Task: estimate the ML-r²SCAN+U+rVV10 result for K4YTi2Cl10O in Pnma.
Answer: transverse sound velocity 2.2 km s⁻¹

Q: What does ML-DFT-r2SCAN give for Al4Ga2Cu9 in Cm?
A: The transverse sound velocity is 2.9 km s⁻¹.

Task: estimate the ML-DFT-r2SCAN result for Ba3Sr10Ca5Ni3 in Pmmm.
Answer: transverse sound velocity 1.7 km s⁻¹

Task: estimate the ML-r²SCAN+rVV10 result for YInGeS₄ in P2₁.
Answer: transverse sound velocity 2.1 km s⁻¹

Q: What does ML-r²SCAN+rVV10 give for Cs4Cr2HgBr10 in P2?
A: The transverse sound velocity is 1.3 km s⁻¹.

Q: What does ML-DFT-r2SCAN give for TaNb₂Au in P4/nmm?
A: The transverse sound velocity is 1.9 km s⁻¹.

Q: What does ML-r²SCAN+U give for Co₃B₇O₁₃Br in R3c?
A: The transverse sound velocity is 4.9 km s⁻¹.

Task: estimate the ML-DFT-r2SCAN result for Cs₄ScGaP₂ in I-4.
Answer: transverse sound velocity 1.3 km s⁻¹

Task: estimate the ML-DFT-r2SCAN result for CaLa2Cu in P4mm.
Answer: transverse sound velocity 1.9 km s⁻¹

Task: estimate the ML-DFT-r2SCAN result for AlZn₂In₃Si₆ in P4/mmm.
Answer: transverse sound velocity 2.1 km s⁻¹

Task: estimate the ML-DFT-r2SCAN result for Ti₃Pd₂Al₉ in Immm.
Answer: transverse sound velocity 4.0 km s⁻¹

Q: What does ML-r²SCAN+rVV10 give for Hf3Mg2Zn2CdCu12Se17 in C2/m?
A: The transverse sound velocity is 2.0 km s⁻¹.

Q: What does ML-DFT-r2SCAN give for GdZr₂Co₄Ni₂Ir₃ in P4mm?
A: The transverse sound velocity is 2.4 km s⁻¹.

Q: What does ML-DFT-r2SCAN give for CuZrAu in C2/m?
A: The transverse sound velocity is 1.9 km s⁻¹.

Q: What does ML-DFT-r2SCAN give for Sr₉Mg₃Ag₁₆Pt₈ in P3m1?
A: The transverse sound velocity is 1.7 km s⁻¹.

Task: estimate the ML-r²SCAN+rVV10 result for SrMg₂SnS₄ in P2/m.
Answer: transverse sound velocity 3.2 km s⁻¹